{"compound": "InLuZrO5", "space_group": "Pnnm, No. 58", "method": "ML-HSE06, on the structure from r2SCAN+U", "electronic dielectric constant": 3.74}
{"compound": "TaMnRhAl", "space_group": "F-43m, No. 216", "method": "ML-hybrid DFT (HSE06)", "electronic dielectric constant": 21.2}
{"compound": "KOH·H2O", "space_group": "Cmc2_1, No. 36", "method": "ML-hybrid DFT (HSE06)", "electronic dielectric constant": 2.17}
{"compound": "BaLa2ZnO5", "space_group": "Immm, No. 71", "method": "ML-hybrid DFT (HSE06)", "electronic dielectric constant": 4.14}
{"compound": "Ca2SiO4", "space_group": "Pm, No. 6", "method": "ML-DFT (r2SCAN)", "electronic dielectric permittivity εel (r2SCAN meta-GGA)": 2.89}
{"compound": "Ba2AlTaO6", "space_group": "P21/c", "method": "ML-r2SCANh", "electronic dielectric constant": 4.12}
{"compound": "Ac6O11", "space_group": "P-1, No. 2", "method": "ML-HSE06, on the structure from r2SCAN+U", "electronic dielectric constant": 3.72}
{"compound": "Rb2GeF6", "space_group": "I-42m, No. 121", "method": "ML-DFT (r2SCAN)", "electronic dielectric permittivity εel (r2SCAN meta-GGA)": 1.95}
{"compound": "K2CuTaSe4", "space_group": "P-42m, No. 111", "method": "ML-DFT (r2SCAN)", "electronic dielectric permittivity εel (r2SCAN meta-GGA)": 4.28}
{"compound": "PtFeSn2F8", "space_group": "P-1, No. 2", "method": "ML-r2SCAN+U and HSE06", "electronic dielectric constant": 3.25}
{"compound": "SrWMoO7", "space_group": "P21/c", "method": "ML-DFT (r2SCAN)", "electronic dielectric constant": 3.32}
{"compound": "Ga4GeSb2S", "space_group": "I-42m, No. 121", "method": "ML-r2SCAN and r2SCAN+rVV10", "electronic dielectric constant": 13.9}
{"compound": "Rb3AcBi2WO9", "space_group": "P-3m1", "method": "ML-DFT (r2SCAN)", "electronic dielectric permittivity εel (r2SCAN meta-GGA)": 4.17}
{"compound": "Tb21CdNi3I37", "space_group": "P-1, No. 2", "method": "ML-DFT (r2SCAN)", "electronic dielectric permittivity εel (r2SCAN meta-GGA)": 6.51}
{"compound": "B2SF6", "space_group": "C2", "method": "ML-DFT (r2SCAN)", "electronic dielectric permittivity εel (r2SCAN meta-GGA)": 2.10}
{"compound": "ordered Mg5Ag2Sb3.5As0.5", "space_group": "Pnc2, No. 30", "method": "ML-DFT (r2SCAN)", "electronic dielectric permittivity εel (r2SCAN meta-GGA)": 13.4}
{"compound": "CaSiO3", "space_group": "P-1, No. 2", "method": "ML-DFT (r2SCAN)", "electronic dielectric constant": 2.76}
{"compound": "CuNbS2", "space_group": "P63/mmc", "method": "ML-DFT (r2SCAN)", "electronic dielectric permittivity εel (r2SCAN meta-GGA)": 14.7}
{"compound": "ordered K0.5Na0.5SmTeSe", "space_group": "Cm, No. 8", "method": "ML-hybrid DFT (HSE06)", "electronic dielectric constant": 5.81}
{"compound": "sillenite Bi12GeO20", "method": "ML-DFT (r2SCAN)", "electronic dielectric constant": 5.61}
{"compound": "Li3RhH6", "space_group": "Pnma, No. 62", "method": "ML-DFT (r2SCAN)", "electronic dielectric permittivity εel (r2SCAN meta-GGA)": 4.08}
{"compound": "ZnSn2Br6", "space_group": "Cm, No. 8", "method": "ML-DFT (r2SCAN)", "electronic dielectric permittivity εel (r2SCAN meta-GGA)": 4.39}
{"compound": "CoC6O2N6H8", "space_group": "C2/m, No. 12", "method": "ML-hybrid DFT (HSE06)", "electronic dielectric constant": 2.60}
{"compound": "NaMgAs", "space_group": "P4/nmm, No. 129", "method": "ML-DFT (r2SCAN)", "electronic dielectric permittivity εel (r2SCAN meta-GGA)": 6.83}